| formula | symmetry | method | refractive index |
|---|---|---|---|
| Ge2WF8 | P-1 | ML-hybrid DFT (HSE06) | 1.66 |
| Ac11Lu5O24 | R-3m | ML-hybrid DFT (HSE06) | 1.9 |
| Zn2TlCr3S8 | R-3m | ML-hybrid DFT (HSE06) | 2.8 |
| Mn3Fe2SnP6O24 | P1 | ML-hybrid DFT (HSE06) | 1.8 |